Surrogate-model predictions

Fe substituting for Sn and S on the O sublattice on neighbouring sites in rutile SnO2 was studied in surrogate HSE06 (remark: shallow levels aren't counted), where its +4/+2 charge-state transition energy above the VBM equals 0.94 eV.
Within ML-HSE06, one Al atom in place of a host Hf atom next to substitutional Cu on the Hf site in HfO2 [Pca21] (remark: shallow levels aren't counted) is found to have a ε(0/-1) referenced to the valence band edge of 1.2 eV.
The Ga vacancy beside Mg at a Ga site in wurtzite GaN was studied in surrogate HSE06 (remark: shallow levels aren't counted), where its (0/-1) level measured from the valence band maximum equals 1.25 eV.
Within surrogate HSE06, the Ca_Si-Ga_Si complex in SiGe, ordered as zinc blende (the real alloy is random) (remark: shallow levels aren't counted) is found to have a E(-2/-3) − E_VBM of 0.93 eV.
Within surrogate HSE06, the nearest-neighbour pair of substitutional Ca on the In site and an interstitial Cr atom in bixbyite In2O3 [Ia-3] (remark: shallow levels aren't counted) is found to have a transition level for +3/+2 relative to the VBM of 0.08 eV.
Within estimated HSE06, selenium in place of one silicon atom next to a cobalt atom at an interstitial site in silicon (remark: shallow levels aren't counted) is found to have a (+1/0) level measured from the valence band maximum of 1.02 eV.
Within ML-HSE06, substitutional cadmium on the carbon sublattice next to substitutional tin on the carbon sublattice in diamond (C) (remark: shallow levels aren't counted) is found to have a transition level above valence band (+2/+1) of 0.01 eV.
Be on the Si site paired with S at a Si site in 4H-SiC [P63mc] was studied in estimated HSE06 (remark: shallow levels aren't counted), where its 0/-1 ionization level above the VBM equals 2.8 eV.
Within surrogate HSE06, a complex of substitutional Ti on the Ga site and Lu at a site normally held by Ga at nearest-neighbour separation in zinc-blende GaAs [F-43m] (remark: shallow levels aren't counted) is found to have a transition level above valence band (+1/0) of 0.7 eV.
Within ML-estimated HSE06, Nb on the Si site paired with a Cr atom at an interstitial site in α-quartz SiO2 [P3221] (remark: shallow levels aren't counted) is found to have a transition level above valence band (+3/+2) of 1.57 eV.
A Ba_Zr substitution next to a Mg_Zr substitution in monoclinic ZrO2 was studied in ML-HSE06 (remark: shallow levels aren't counted), where its thermodynamic charge transition level (0/-2) from the valence band equals 1.4 eV.
Substitutional Zr on the Zn site in the first coordination shell of one C atom in place of a host O atom in wurtzite ZnO [P63mc] was studied in ML-predicted HSE06 (remark: shallow levels aren't counted), where its +2/+1 level, VBM-referenced equals 0.73 eV.